Approximate values: calculated results with some random noise added.

For reference, the approximate r²SCAN charge-state transition level (0/-1) referenced to the VBM for the Mg-N pair (Mg_Si–N_O) in quartz (SiO2) (P3221) (remark: Mg_Si–N_O can rearrange into a lower defect) is about 2.94 eV.
Approximate HSE puts the charge-state transition level (-2/-4) referenced to the VBM for a Hf vacancy in ZrHfO4 (Pc, an ordered alloy) (remark: v_Hf can rearrange into a lower defect) at 2.4 eV.
The charge-state transition level (0/-1) referenced to the VBM that approximate r²SCAN assigns to F on O's site next to a vacancy of N in Si2N2O (Cmc21) (remark: F_O–v_N(0) can rearrange into a lower defect; F_O–v_N can rearrange into a lower defect) is 3.59 eV.
For the Ta-H pair (Ta_Hf–H_i) in polar orthorhombic HfO2 (Pca21) (remark: some electrons of Ta_Hf–H_i(-5) may be the host's own; some electrons of Ta_Hf–H_i(-6) may be the host's own; Ta_Hf–H_i(-6) may not be converged), approximate r²SCAN gives the charge-state transition level (-5/-6) referenced to the VBM as about 4.6 eV.
Checked the approximate r²SCAN charge-state transition level (+2/+1) referenced to the VBM for the B-Cl pair (B_Si–Cl_C) in 4H-SiC and got 1.5 eV.
If approximate PBE0 is used for the Ca-Ca pair (Ca_La–Ca_La) in rhombohedral perovskite AlLaO3, the resulting charge-state transition level (+1/0) referenced to the VBM is 0.97 eV.
Approximate PBE0 charge-state transition level (+1/-1) referenced to the VBM for the Mg-N pair (Mg_In–N_O) in bixbyite In2O3: about 2.53 eV.
Checked the approximate HSE charge-state transition level (+2/+1) referenced to the VBM for the Ge-Se pair (Ge_Si–Se_Si) in Si and got about 0.72 eV.
According to approximate HSE, the charge-state transition level (0/-1) referenced to the VBM for the Mo-vacancy pair (Mo_In–V_In) in bixbyite In2O3 (remark: at or just beyond a band edge in HSE06) equals 3.06 eV.
